Estimates, from a fitted model

For each compound: ML-estimated bulk modulus B [gigapascals]; ML-estimated thermal conductivity [W/(m K)]; ML-estimated formation enthalpy [eV/atom]; ML-estimated Young modulus [GPa]; ML-estimated melting point [kelvin]
CeP7RhW, 148 5.7 -0.72 215 1700
Co₀.₆₆Rh₂.₃₄O₄, 211 8.9 -1.04 167 1700
Y₃Gd₁₆Al₁₀, 52 6.1 -0.39 77 1400
Sn₂Sb₂Te₅, 34.7 0.54 -0.24 45.5 810
O₅Si₃, 42.1 10.2 -2.95 77 1000
Te₀.₅S₀.₅, 17.0 1.91 0.00 32.5 590
Ru5B3, 312 23.7 -0.23 346 2000
Fe4Yb, 109 16.7 -0.05 133 1500